Machine-learning estimates, not calculations

## HfSiO₄ (space group I4₁/amd, No. 141), Na interstitial defect complexed with a Hf vacancy
ML-HSE06 results
remark: shallow levels aren't counted
E(1+/2+) - E_VBM: 0.43 eV

## rutile GeO₂, Se replacing O complexed with Hf replacing Ge
surrogate HSE06 results
association energy (Hf_Ge (q = 0) + Se_O (q = +2) → (Hf_Ge–Se_O) (q = +2), energy cost of separating the pair): 0.15 eV

## monoclinic HfO₂ (space group P2₁/c, No. 14), Hf vacancy complexed with In replacing Hf
ML-HSE06 results
remark: shallow levels aren't counted
E(1−/0) - E_VBM: 1.14 eV

## CoSi₂ (space group Fm3̄m, No. 225), migration of the Au_Si–V_Si pair, fluorite-type
ML-estimated r²SCAN results
migration barrier: 1.73 eV

## bixbyite In₂O₃, F interstitial defect complexed with B replacing In
ML-HSE06 results
association energy (B_In (q = +1) + Fᵢ (q = 0) → (B_In–Fᵢ) (q = +1), energy cost of separating the pair): 0.86 eV

## GaN, Ta replacing Ga complexed with Si replacing Ga
ML-predicted HSE06 results
remark: shallow levels aren't counted
E_CBM - E(2+/3+): 1.15 eV

## beta-Ga2O3 (space group C2/m), interstitial Ga next to interstitial N
surrogate HSE06 results
association energy (Fermi level at the host's own trapped hole's level, energy cost of separating the pair): -1.83 eV

## zinc-blende SiGe (space group F4̄3m, No. 216), S replacing Ge complexed with Al replacing Ge, atomically ordered alloy
surrogate HSE06 results
association energy (Al_Ge (q = -1) + S_Ge (q = +1) → (Al_Ge–S_Ge) (q = 0), energy cost of separating the pair): 0.46 eV

## InGaZnO₄ (space group P2/m, No. 10), Y replacing In complexed with Si replacing Ga, atomically ordered alloy
ML-HSE06 results
association energy (Fermi level at the conduction band minimum, energy cost of separating the pair): 0.11 eV

## HfZrO₄ (space group Pc, No. 7), Hf vacancy complexed with Be replacing Zr, atomically ordered alloy
ML-predicted HSE06 results
remark: shallow levels aren't counted
E(2−/1−) - E_VBM: 1.66 eV

## BeO (space group P6₃mc, No. 186), interstitial P (Pᵢ) diffusion, wurtzite, +1 charge state
ML-r²SCAN results
migration barrier: 1.64 eV

## C (space group Fd3̄m, No. 227), interstitial Si (Siᵢ) diffusion, diamond-cubic, +2 charge state
ML-HSE06 results
migration barrier: 2.73 eV

## Y₃Al₅O₁₂ (space group Ia3̄d, No. 230), migration of the I_O–V_O pair, garnet, +3 charge state
ML-HSE06 results
migration barrier: 2.76 eV

## wurtzite ZnO (space group P63mc), Si on Zn's site next to interstitial Co
ML-predicted HSE06 results
association energy (Si_Zn (q = +2) + Coᵢ (q = +2) → (Si_Zn–Coᵢ) (q = +4), energy cost of separating the pair): -1.81 eV

## GaSb, Fe interstitial defect complexed with Si replacing Sb
ML-estimated HSE06 results
remark: shallow levels aren't counted
E(1−/0) - E_VBM: 0.55 eV

## corundum (Al₂O₃), C interstitial defect complexed with Si replacing Al
ML-HSE06 results
remark: shallow levels aren't counted
E(3−/2−) - E_VBM: 7.14 eV

## 3C-SiC (space group F4̄3m, No. 216), Re replacing Si complexed with Al replacing Si
surrogate HSE06 results
remark: shallow levels aren't counted
E(0/1+) - E_VBM: 1.44 eV

## TiSi₂ (space group Fddd, No. 70), migration of the Sb_Si–V_Si pair, C54
ML-predicted r²SCAN results
migration barrier: 1.05 eV

## alpha-quartz SiO₂, F interstitial defect complexed with Be replacing Si
ML-HSE06 results
association energy (Fermi level at the valence band maximum, energy cost of separating the pair): 1.44 eV

## MgO, Ti replacing Mg complexed with Sb replacing Mg
estimated HSE06 results
association energy (Sb_Mg (q = 0) + Ti_Mg (q = 0) → (Sb_Mg–Ti_Mg) (q = 0), energy cost of separating the pair): 0.64 eV

## InP, P vacancy complexed with B replacing In
ML-HSE06 results
association energy (neutral defects, energy cost of separating the pair): 0.25 eV

## h-BN, Re replacing B complexed with O replacing N
surrogate HSE06 results
remark: shallow levels aren't counted
E_CBM - E(1+/2+): 4.09 eV

## Ge, substitutional Zn complexed with substitutional Ti
ML-estimated HSE06 results
remark: shallow levels aren't counted
E(2−/1−) - E_VBM: 0.21 eV

## wurtzite AlN (space group P63mc), interstitial N next to interstitial Ni
estimated HSE06 results
remark: shallow levels aren't counted
E(2+/3+) - E_VBM: 0.19 eV